Machine-learning estimates for real and hypothetical materials:

- orthorhombic Ca<sub>2</sub>Sr<sub>3</sub>S<sub>5</sub> in Cmmm, #65, (100) slab, from the bulk band edges: ML-r2SCAN ionization potential 4.85 eV
- rhombohedral CsK<sub>7</sub>Rb<sub>4</sub>Tc<sub>4</sub>O<sub>16</sub> in R-3, #148, (02-21) slab, from the bulk band edges: ML-HSE06 ionization potential 2.94 eV
- C18H24N6O6S2 in P-1, (100) surface, from the bulk band edges: ML-r2SCAN ionization potential 5.48 eV
- Cu2MnLu2O6 in P21/c, (10-2) surface, from the bulk band edges: ML-r2SCAN+U ionization potential 4.73 eV
- monoclinic CsLaP<sub>2</sub>S<sub>6</sub> in P2<sub>1</sub>/c, #14, (110) slab, from the bulk band edges: ML-HSE06 ionization potential 6.33 eV
- triclinic ZnBiO(VO<sub>4</sub>) in P-1, #2, (110) slab, from the bulk band edges: ML-r2SCAN ionization potential 7.29 eV
- Rb2Cu2US4 in C2/m, (001) surface, from the bulk band edges: ML-r2SCAN ionization potential 1.72 eV
- GaSiAsSe in R3m, (0001) surface, from the bulk band edges: ML-r2SCAN+rVV10 ionization potential 5.06 eV
- K3Na2LiAsP17 in P1, (1-10) surface, from the bulk band edges: ML-HSE06 ionization potential 4.68 eV
- Ba2NiMoO6 in Fm-3m, (110) surface, from the bulk band edges: ML-r2SCAN ionization potential 6.24 eV
- monoclinic C<sub>5</sub>H<sub>3</sub>ClCuNGd in P2<sub>1</sub>/c, #14, (10-1) slab, from the bulk band edges: ML-HSE06 ionization potential 5.39 eV
- monoclinic MoTeO<sub>4</sub> in P2<sub>1</sub>/c, #14, (10-1) slab, from the bulk band edges: ML-HSE06 ionization potential 6.55 eV
- orthorhombic GdYZn<sub>2</sub>As<sub>2</sub>O<sub>2</sub> in Fdd2, #43, (011) slab, from the bulk band edges: ML-HSE06 ionization potential 4.17 eV
- monoclinic SmMoO<sub>4</sub>Cl in P2<sub>1</sub>/c, #14, (010) slab, from the bulk band edges: ML-HSE06 (remark: 4f levels left out) ionization potential 8.73 eV
- orthorhombic BaCr<sub>2</sub>Te<sub>4</sub> in Pmmn, #59, (010) slab, from the bulk band edges: ML-r2SCAN+rVV10 ionization potential 3.70 eV
- orthorhombic CaB<sub>2</sub>C<sub>2</sub> in Pnnm, #58, (011) slab, from the bulk band edges: ML-r2SCAN ionization potential 3.56 eV
- trigonal Mg<sub>4</sub>Nb<sub>2</sub>S<sub>9</sub> in P-3c1, #165, (0001) slab, from the bulk band edges: ML-HSE06 ionization potential 6.66 eV
- monoclinic Li<sub>6</sub>LaAs<sub>3</sub> in P2/c, #13, (101) slab, from the bulk band edges: ML-r2SCAN ionization potential 3.23 eV
- TaFeO4 in I41/amd, (100) surface, from the bulk band edges: ML-HSE06 ionization potential 8.46 eV
- ZrOSe in P4/nmm, (001) surface, from the bulk band edges: ML-r2SCAN ionization potential 6.33 eV
- cubic ScPtSb in F-43m, #216, (100) slab, from the bulk band edges: ML-HSE06 ionization potential 4.07 eV
- Y2UPuO8 in Pmmm, (010) surface, from the bulk band edges: ML-HSE06 ionization potential 7.01 eV
- monoclinic Rb<sub>2</sub>PuO<sub>2</sub>F<sub>4</sub> in C2/m, #12, (20-1) slab, from the bulk band edges: ML-r2SCAN+U ionization potential 6.16 eV
- Tl2TcS3 (1 0 0) surface in C2/c, #15, from the bulk band edges: ML-HSE06 ionization potential 4.62 eV